Values estimated by a neural network for possibly hypothetical materials

With ML-r2SCAN+rVV10 with HSE06 band edges, we obtain for Sc(0001) on top of BAs(110) (zinc blende type) an electron barrier of 1.4 eV.

Calculations on non-crystalline Al0.8Mg0.12P0.08Ox with ML-r2SCAN+rVV10 (remark: a learned potential made the glass) yield a Young's modulus of 140 GPa.

With ML-r2SCAN with HSE06's shift, we obtain for non-crystalline silicon aluminum oxynitride (Si0.68Al0.32O0.599N0.827) (remark: a learned potential made the glass; this method failed a lab check) a predicted Tauc gap of 5.0 eV.

Calculations on tetragonal PaGaBr4Cl4 (space group I-4, #82) with ML-HSE06 yield a predicted band gap of 3.3 eV.

Calculations on the neutral point defect V(Ir) in monoclinic Ga2IrY8 (space group C2/m, #12) (Ir-rich growth conditions) with ML-r2SCAN yield a formation energy of 3.5 eV.

Calculations on monoclinic TaGeAs (space group P21, #4) with ML-r2SCAN yield a shear modulus of 102 GPa.

With ML-r2SCAN+U, we obtain for orthorhombic BeGe2ZrO6 (space group Pmc21, #26) a predicted band gap of 3.3 eV.

With ML-HSE06 + spin-orbit coupling, we obtain for the interface of In0.25Ga0.75As0.75Sb0.25 with Al0.1875In0.8125As, (110) orientation, at the in-plane lattice constant of InAs (remark: this method failed a lab check) an electron barrier from the first layer into the second of 0.1 eV.

With ML-r2SCAN+rVV10, we obtain for non-crystalline Ga0.58Ta0.42O1.92 (remark: a learned potential made the glass) a formation energy of -2.5 eV/atom.

With ML-r2SCAN with HSE06's shift, we obtain for non-crystalline Si0.34Al0.33Ge0.18B0.15O1.76 (remark: a learned potential made the glass; this method failed a lab check) a predicted Tauc gap of 5.5 eV.

With ML-r2SCAN+rVV10, we obtain for orthorhombic Bi2RhGa2Ca (space group Pmc21, #26) a formation energy of -0.4 eV per atom.

Calculations on Ba3La2Cu2PtO10 (space group C2/m) (at 300 K) with ML-r2SCAN yield an isotopically pure lattice thermal conductivity of 3.0 W/(m K).

With ML-r2SCAN, we obtain for GdSi on 4H-SiC(000-1) an interface energy of 1.9 J/m².

With ML-r2SCAN, we obtain for amorphous Hf90Mg10 oxynitride with 76% N (remark: a learned potential made the glass) a static dielectric constant of 25.

Calculations on amorphous Si21Se79 with an ML model of a learned potential yield a density of 3.4 g/cm³.

Calculations on fcc Rh(100) deposited on cubic GaP(110), fit 3 with ML-r2SCAN+rVV10 with HSE06 band edges (remark: this method failed a lab check) yield an electron barrier of 1.2 eV.

With ML-r2SCAN, we obtain for tetragonal V5Sb4 (space group I4/m, #87) a predicted band gap of 0.0 eV.

With an ML model of a dielectric-dependent hybrid + spin-orbit coupling, we obtain for the interface of LaSc0.75Al0.25O3 with BaSn0.5Zr0.5O3, (001) orientation, at the in-plane lattice constant of SrZr0.75Sn0.25O3 (remark: this method failed a lab check) an electron barrier from the first layer into the second of 0.0 eV.

With ML-r2SCAN+rVV10, we obtain for cementite-type Cr3C(001) on monoclinic HgCdO2(11-1) (remark: this method failed a lab check) a work of separation of 4.1 J/m².

With ML-r2SCAN+rVV10 with HSE06 band edges, we obtain for a tetragonal La2Pd2O5(100)/cubic Bi4Si3O12(100) junction, fit 2 a valence offset (film less substrate) of 1.1 eV.

With ML-r2SCAN, we obtain for amorphous Al2O3 with a crystalline Ta3Mo metal gate, with 4.5 interfacial O atoms per nm² (remark: a learned potential made the glass) a unrelaxed work of separation of 2.2 J/m².

Calculations on hexagonal Zn2Os (space group P63/mmc, #194) with ML-r2SCAN yield a resistivity at 300 K of 39 μΩ cm.

With ML-r2SCAN, we obtain for non-crystalline La0.54Mg0.46O1.27 (remark: a learned potential made the glass) a predicted gap with tail states of 3.6 eV.

Calculations on the (102) surface of LiBiOS (space group P4/nmm) with ML-r2SCAN+rVV10 yield an ionization potential of 4.7 eV.

With ML-r2SCAN+rVV10, we obtain for tetragonal SiGeSe4 (space group P-42c, #112) (remark: without LO-TO splitting) a highest zone-center phonon frequency of 450 cm⁻¹.

Calculations on a NiSi2(110) contact to ML WS2 with ML-r2SCAN+rVV10 with HSE06 band edges (remark: this method failed a lab check) yield an electron barrier of 1.0 eV.

Calculations on rhombohedral InMnF6 (space group R-3, #148) (T = 300 K) with ML-r2SCAN yield an isotopically pure lattice thermal conductivity of 4 W/(m K).

With an ML model of the study of adsorption in HSE06+D4 (starting from r2SCAN's structures), we obtain for the (10-13) surface of Sc3GeBi2B2PtRh7 (space group P63/mmc) an adsorption energy of N by HSE06+D4 of -0.6 eV.

Calculations on Eu on Mn's site in Mn2Si3Ge3P10 (space group P1) (in the growth that favours it most) with ML-r2SCAN with HSE06 band edges (remark: further charges may be stable) yield a formation energy with Fermi level in mid gap of 2.8 eV.

With ML-r2SCAN, we obtain for a (100)-oriented surface of orthorhombic Ga2LaN3 (space group Cmc21, #36) (from the bulk band edges) an ionization potential of 4.1 eV.

Calculations on cubic Ru3Zr5 (space group Im-3m, #229) with ML-r2SCAN yield a shear modulus of 65 GPa.

With ML-r2SCAN+rVV10, we obtain for tetragonal Tl2GeSe (space group I-42d, #122) a mean linear thermal expansion at 300 K of 12 ppm/K.